TlBi₇Ge₆O₂₄ (R3)
functional: ML-r2SCANh
optical dielectric constant: 4.44

WHfNiSi glass (atomic ratio W:Hf:Ni:Si = 65:17:10:8)
functional: ML-r2SCAN
remark: a learned potential made the glass; the modulus is about 15% above a fully relaxed glass's
Young's modulus E: 184 GPa